compound & symmetry & system & theory & remark & result \\
\hline
MgNiP$_2$O$_7$ & #14 & neutral point defect $\mathrm{V_{O}}$, O-rich & ML-r2SCAN+U & - & defect formation energy 4.78 eV \\
Sr$_6$CaZr(BO$_3$)$_6$ & #148 & Ca and Sr on each other's sites, charge: 0 & ML-DFT (r2SCAN) & - & energy to exchange two nearby atoms 0.37 eV \\
potassium copper tin oxide K$_2$CuSnO$_4$ & #121 & (301) surface plane & ML-r2SCAN+rVV10 & - & surface energy 0.72 J/m2 \\
Fm-3m NaCl (100)/P-4m2 AlGaAs$_2$ (100) [zincblende (110)] heterojunction, coincidence cell 2 & - & - & ML-r2SCAN+rVV10 with HSE06 band edges & - & valence offset (film less substrate) -3.81 eV \\
Na12TaAg3Mo3Se19 & P-43m & - & ML-DFT (r2SCAN) & - & static permittivity 5.62 \\
interface of Ba$_{0.5}$Pb$_{0.5}$Hf$_{0.25}$Ti$_{0.75}$O$_3$ with AgTaO$_3$ grown on SrTiO$_3$(001) & - & - & an ML model of a dielectric-dependent hybrid+SOC & this method failed a lab check & electron barrier from the first layer into the second 0.37 eV \\
interface of SrTiO$_3$ with Ba$_{0.5}$Sr$_{0.5}$Zr$_{0.75}$Sn$_{0.25}$O$_3$ grown on CaTiO$_3$(001) & - & - & an ML model of a dielectric-dependent hybrid+SOC & this method failed a lab check & electron barrier from the first layer into the second 1.85 eV \\
BaRh(SO$_4$)$_2$ & #2 & - & ML-DFT (r2SCAN) & - & energy of formation -1.75 eV/atom \\
Al$_2$O$_3$–B$_2$O$_3$–TiO$_2$ glass (50.9 mol% Al$_2$O$_3$, 30.9 mol% B$_2$O$_3$, 18.2 mol% TiO$_2$) & - & - & ML-DFT (r2SCAN) & a learned potential made the glass & static dielectric constant 7.6 \\
cobalt aluminum germanide Co$_3$Al$_3$Ge & #115 & - & ML-DFT (r2SCAN) & - & predicted band gap 0.00 eV \\
interface of Si$_{1-x}$Ge$_x$ (x = 0.9375) with Zn$_{0.9375}$Mg$_{0.0625}$S$_{0.1875}$Se$_{0.8125}$ grown on GaAs(001) & - & - & ML-HSE06+SOC & this method failed a lab check & hole barrier from the first layer into the second 1.61 eV \\
Ba6Zn4Re3Ni2Ir9 & Imm2 & (001) surface & ML-DFT (r2SCAN) & - & work function 1.86 eV \\